## Si-terminated W5Si3(110) (W5Si3 type) covered by Ni(001)
ML-r2SCAN+rVV10 results
remark: this method failed a lab check
work of separation: 4.25 J/m²

## LaNi2(110) (Fd-3m) on Ca4As2O(001) (I4/mmm)
ML-r2SCAN+rVV10 with HSE06 band edges results
remark: this method failed a lab check
electron barrier: 0.39 eV